Estimates, from a fitted model

# ML-estimated direct gap [eV]; ML-estimated bandgap [eV]; ML-estimated thermal conductivity [W/(m K)]
BaRbAsS4 is 3.0, 2.9, 1.0
Ta0.5Hf0.45N0.5O1.55 is 2.7, 2.2, 3.3
Yb3Bi5O12 is 2.3, 3.1, 2.0
holmium iron oxide HoFe2O4 is 1.0, 0.44, 4.1
barium lead selenide Ba0.03Pb0.97Se is 0.65, 0.26, 1.5
sodium zirconium telluride Na2ZrTe3 (C2/c) is 1.1, 1.2, 0.8
K6Hf3Sr3N8 is 2.6, 2.1, 2.0
SnS0.85Te0.15 is 0.9, 0.9, 0.72